Crystal	Symmetry	Method	550 nm reflectance [%]
Au7In2Ga2	C2/m	ML-r2SCAN	74.1
orthorhombic SrPdSc4O	Cmcm	ML-r2SCAN	47.1
triclinic Cr9V2Hf4Si3	P1	ML-r2SCAN	54.9
orthorhombic ZnCoMnMg	Pmmm	ML-r2SCAN	55.4
monoclinic Pt2ScY2	C2/c	ML-r2SCAN	53.3
orthorhombic Pd3CuCo9Ga4Ca5	Cmm2	ML-r2SCAN	55.0
monoclinic Sn2La4Si	C2/m	ML-r2SCAN	48.1
trigonal ordered Mg2.5Zn2.5AgIrPd	P-31m	ML-r2SCAN	58.9
tetragonal ordered Zr0.5Ti0.5PbSb	P4mm	ML-r2SCAN	54.3
tetragonal Au4Pt6Sc6Y3Ba3	P4/mbm	ML-r2SCAN	50.5
orthorhombic SnMn6Sr3Ge3C	Cmcm	ML-r2SCAN	44.8
tetragonal Cr2La3N6	I4/mmm	ML-r2SCAN	33.5
tetragonal Hf6C2O	P4_2/mnm	ML-r2SCAN	40.6
rhombohedral Pd5C4	R-3m	ML-r2SCAN	50.2
Ca21Al19Co7Au21	I4/mmm	ML-r2SCAN	55.5
monoclinic Ir2TaAu	C2	ML-r2SCAN	53.0